Estimates, from a fitted model

For each compound: ML-estimated bandgap [electron volts]; ML-estimated formation enthalpy [eV/atom]
ZnSb4Te7 | 0.45, -0.19
Be0.05Cd0.95Se (F-43m) | 1.84, -0.70
As2Se1.7S1.3 | 2.02, -0.17
Na6Hf2O7 | 4.82, -2.64
BaTeMo1.25Se0.75O9 (P2_1, No. 4) | 3.20, -1.87
Sc2.97Ni0.03VO6 | 2.42, -3.57
Li0.7Co0.99Mn0.01O2 | 1.17, -1.59
Mn1.8Zn0.2Ga2S5 | 2.82, -0.98